Rough figures, taken from calculations and perturbed at random

Formula & Space group & System & Method & Remark & Result \\
\hline
sphalerite (zinc monosulfide) & - & substitutional Al on the Zn site adjacent to substitutional Cl on the S site & approximate DFT-HSE06 & the host may rearrange around Al_Zn–Cl_S(0) & binding energy E$_{b}$ (neutral defects, energy cost of separating the pair) 0.78 eV \\
Cu2O & Pn-3m & Mg migration by the interstitial mechanism, cuprite, charge +2 & approximate DFT-r2SCAN & The lowest form's or the saddle's largest moves, in the smaller cell and then in HSE06, add up to over 0.8 Å, so HSE06's value is less sure & 3D migration energy barrier E$_{m}$ 0.5 eV \\
cubic yttrium sesquioxide & - & substitutional Ca on the Y site adjacent to substitutional Ge on the Y site & approximate DFT-HSE06 & - & ε(+/0) − E$_{v}$ 0.97 eV \\
monoclinic InGaZnO$_{4}$ (indium gallium zinc oxide) & P2/m, No. 10 & substitutional Li on the Zn site adjacent to substitutional Sn on the In site, ordered alloy & approximate DFT-HSE06 & - & binding energy E$_{b}$ ($\mathrm{Li_{Zn}}$′ + $\mathrm{Sn_{In}}^{•}$ -> ($\mathrm{Li_{Zn}}$-$\mathrm{Sn_{In}}$)$^{×}$, energy cost of separating the pair) 0.57 eV \\
AlN & P63mc & Br migration by the interstitial mechanism, wurtzite, charge +1 & approximate DFT-r2SCAN & In r2SCAN another form that isn't compact lies up to 0.2 eV below the one that the barrier counts from & 3D migration energy barrier E$_{m}$ 2.33 eV \\
c-diindium trioxide & - & substitutional C on the O site adjacent to a F interstitial defect & approximate DFT-HSE06 & C_O–F_i(+3) can rearrange into a lower defect; C_O–F_i(+3) may not be converged; the host may rearrange around C_O(+4); F_i can rearrange into a lower defect & binding energy E$_{b}$ ($\mathrm{C_{O}}^{••••}$ + $\mathrm{F_{i}}$′ -> ($\mathrm{C_{O}}$-$\mathrm{F_{i}}$)$^{•••}$, energy cost of separating the pair) 1.18 eV \\
alpha-aluminum(III) oxide & - & substitutional Zn on the Al site adjacent to the O vacancy & approximate DFT-HSE06 & - & ε(+/0) − E$_{v}$ 3.87 eV \\
2H-tungsten(IV) selenide & - & Se vacancy adjacent to a H interstitial defect & approximate DFT-HSE06 & - & binding energy E$_{b}$ (E$_{F}$ at midgap, energy cost of separating the pair) 1.39 eV \\
alpha-quartz germanium(IV) oxide & P3$_{1}$21, No. 152 & substitutional P on the Ge site adjacent to substitutional P on the Ge site & approximate DFT-HSE06 & - & binding energy E$_{b}$ ($\mathrm{P_{Ge}}^{•}$ + $\mathrm{P_{Ge}}^{•}$ -> ($\mathrm{P_{Ge}}$-$\mathrm{P_{Ge}}$)$^{••}$, energy cost of separating the pair) -0.94 eV \\
α-quartz SiO2 & P3221 & B on Si's site next to B on Si's site & approximate DFT-HSE06 & the host may rearrange around B_Si–B_Si(0) & binding energy E$_{b}$ (neutral defects, energy cost of separating the pair) 2.15 eV \\
HfSiO4 & I41/amd & Ti on Hf's site next to Y on Hf's site & approximate DFT-HSE06 & - & binding energy E$_{b}$ ($\mathrm{Ti_{Hf}}^{•}$ + $\mathrm{Y_{Hf}}^{×}$ -> ($\mathrm{Ti_{Hf}}$-$\mathrm{Y_{Hf}}$)$^{•}$, energy cost of separating the pair) 0.59 eV \\
diamond (carbon) & - & substitutional P adjacent to the C self-interstitial & approximate DFT-HSE06 & P_C–C_i(+1) is lower with its parts further apart & binding energy E$_{b}$ ($\mathrm{P_{C}}^{•}$ + $\mathrm{C_{i}}^{×}$ -> ($\mathrm{P_{C}}$-$\mathrm{C_{i}}$)$^{•}$, energy cost of separating the pair) 1.11 eV \\
hexagonal boron nitride & - & In hopping between interstitial positions, q=+1 & approximate DFT-r2SCAN & - & migration barrier in the (0 0 1) plane 0.29 eV \\
wurtzite gallium mononitride & - & substitutional Al on the Ga site adjacent to substitutional O on the N site & approximate DFT-HSE06 & - & binding energy E$_{b}$ ($\mathrm{Al_{Ga}}^{×}$ + $\mathrm{O_{N}}^{•}$ -> ($\mathrm{Al_{Ga}}$-$\mathrm{O_{N}}$)$^{•}$, energy cost of separating the pair) 0.25 eV \\
zincblende Si$_{0.5}$Ge$_{0.5}$ & F-43m, No. 216 & substitutional B on the Ge site adjacent to the Si vacancy, ordered alloy & approximate DFT-HSE06 & - & binding energy E$_{b}$ (E$_{F}$ at midgap, energy cost of separating the pair) -0.26 eV \\
3C-carborundum & F-43m, No. 216 & substitutional B on the C site adjacent to the Si vacancy & approximate DFT-HSE06 & B_C–v_Si(0) can rearrange into a lower defect; v_Si can rearrange into a lower defect & binding energy E$_{b}$ (E$_{F}$ at midgap, energy cost of separating the pair) 1.6 eV \\